A fitted model's guesses for materials that may not exist (not simulated directly).

ML-HSE06 run on AgNbSiO5 (C2/c), neutral O vacancy finished: total magnetic moment change ΔM upon vacancy formation = 0.000 Bohr magnetons
ML-r²SCAN run on MgBa4O5 (magnesium barium oxide) (Cmc21), neutral vacancy on the oxygen sublattice finished: total magnetic moment change ΔM upon vacancy formation = 0.009 Bohr magnetons
ML-r²SCAN run on Ta5Al3N (tantalum aluminum nitride) (P63/mcm), neutral vacancy on the aluminum sublattice finished: total magnetic moment change ΔM upon vacancy formation = 0.001 Bohr magnetons
ML-r²SCAN run on Sc2BiN3 (scandium bismuth nitride) (C2/m), neutral vacancy on the nitrogen sublattice finished: total magnetic moment change ΔM upon vacancy formation = 0.001 Bohr magnetons
ML-r²SCAN+rVV10 run on Ba4Mg30Co4Ge3Pt2 (Imm2), neutral vacancy on the magnesium sublattice finished: total magnetic moment change ΔM upon vacancy formation = 0.017 Bohr magnetons
ML-r²SCAN+rVV10 run on As4S3 (P63mc), neutral S vacancy finished: total magnetic moment change ΔM upon vacancy formation = -0.007 Bohr magnetons
ML-r²SCAN run on Mg4SnAs2Se3 (I-4m2), neutral Mg vacancy finished: total magnetic moment change ΔM upon vacancy formation = 0.001 Bohr magnetons
ML-r²SCAN run on Ce3Al3GaSi6 (cerium aluminum gallium silicide) (P-3m1), neutral vacancy on the silicon sublattice finished: total magnetic moment change ΔM upon vacancy formation = 0.149 Bohr magnetons